Crystal, Space group, System, Functional, VBM depth below vacuum [eV]
CaZnSbF(101) slab, P4/nmm, from the bulk band edges, ML-HSE06, 3.70
Ca2BGaO5(101) slab, Pnma, from the bulk band edges, ML-r²SCAN+U, 5.47